Rough figures, taken from calculations and perturbed at random

Within approximate HSE06, the complex formed by a N atom occupying a S lattice site and a C atom occupying a S lattice site (N_S–C_S) in 2H-tungsten disulphide (remark: C_S–N_S(-2) has its parts in two layers) is found to have an association energy (n-type limit, E_F = E_c, energy cost of separating the pair) of -0.11 eV.
Within approximate HSE06, the complex formed by a N-site vacancy and a Hf atom occupying a Si lattice site (V_N–Hf_Si) in β-trisilicon tetranitride is found to have an association energy ((Hf_Si-V_N)^{0} formed from Hf_Si^{0} + V_N^{0}, energy cost of separating the pair) of 2.07 eV.
Within approximate HSE06, the complex formed by a Cl atom occupying an O lattice site and an Ag atom occupying a Zn lattice site (Cl_O–Ag_Zn) in wurtzite zinc(II) oxide is found to have an association energy ((Ag_Zn-Cl_O)^{+} formed from Ag_Zn^{0} + Cl_O^{+}, energy cost of separating the pair) of 0.7 eV.
Within approximate HSE06, the complex formed by a Sr atom occupying a La lattice site and a F atom occupying an O lattice site (Sr_La–F_O) in A-lanthanum(III) oxide (remark: a level of F_O(0) may be missing) is found to have an association energy (neutral pair from neutral constituents, energy cost of separating the pair) of 4.73 eV.
Within approximate HSE06, the complex formed by a S atom occupying a P lattice site and a N atom occupying a P lattice site (S_P–N_P) in zinc-blende indium(III) phosphide is found to have an association energy (neutral pair from neutral constituents, energy cost of separating the pair) of -0.6 eV.
Within approximate HSE06, the complex formed by a Co interstitial and Ge on a lattice site (Co_i–Ge_Si) in diamond cubic elemental silicon (Fd-3m) is found to have an association energy (neutral pair from neutral constituents, energy cost of separating the pair) of 0.27 eV.
The complex formed by an As-site vacancy and a Se atom occupying an As lattice site (V_As–Se_As) in zinc-blende gallium(III) arsenide was studied in approximate HSE06 (remark: the host may rearrange around Se_As–v_As(0); Se_As–v_As can rearrange into a lower defect; v_As can rearrange into a lower defect), where its association energy ((Se_As-V_As)^{0} formed from Se_As^{+} + V_As^{-}, energy cost of separating the pair) equals 0.41 eV.
Within approximate HSE06, the complex formed by an O-site vacancy and a Ga atom occupying a Ge lattice site (V_O–Ga_Ge) in argutite (germanium oxide) is found to have an association energy (neutral pair from neutral constituents, energy cost of separating the pair) of 3.29 eV.